Estimates, from a fitted model

For each compound: ML-estimated dielectric constant; ML-estimated band gap [eV]; ML-estimated Debye temperature [K]; ML-estimated atomic volume [Å³]; ML-estimated polycrystalline bulk modulus [gigapascals]
BiNa₅F₈: 8, 5.12, 330, 13.9, 40.8
Sr4ErB3O10: 10, 5.97, 410, 13.5, 81
Nb₂CaSr₃O₉: 33, 3.88, 460, 13.9, 124
NaCd₁.₃₃Sn₀.₆₇O₄ (Pnma): 12, 2.80, 360, 13.1, 98
Gd2YInO6: 14, 4.51, 400, 14.6, 146
Ta₂Sr₅Sb₂O₁₅ (P3̄m1): 23, 4.15, 420, 13.5, 138
AgFe₂F₅: 7.9, 3.91, 320, 13.0, 77
Er₂CuO₄: 16, 1.67, 370, 12.1, 148
NdCrTeO6: 13, 2.88, 450, 12.9, 145
Mn₃NiSe₄O₁₂: 9, 3.76, 350, 13.8, 59
Re2Hg6Ge2O11: 15, 1.94, 200, 16.7, 57
H₂MoO₄: 8, 3.92, 320, 11.4, 29.1
As₂H₄CO: 5.8, 3.31, 200, 12.8, 10.3
BiFeS₂Se₄Zn₃: 16, 1.23, 220, 23, 46.2
W₃Ba₂O₁₁: 14, 4.03, 270, 14.8, 63
Al₀.₅₂Sc₀.₄₈N: 21, 3.81, 770, 11.1, 176
Sr₅SiCl₆O₄: 9, 5.85, 290, 21, 51
Nd₂Te₂Mo₂O₁₃: 15, 3.43, 310, 14.4, 67
FeAlNO: 13, 1.84, 570, 10.7, 167
Ar₀.₇Sr₀.₃: 6.5, 3.70, 130, 43, 8.6
LaSr₃Sb₃O₁₂: 15, 4.26, 450, 13.9, 139
Zr₃Ba₄O₁₀: 39, 4.63, 480, 15.7, 137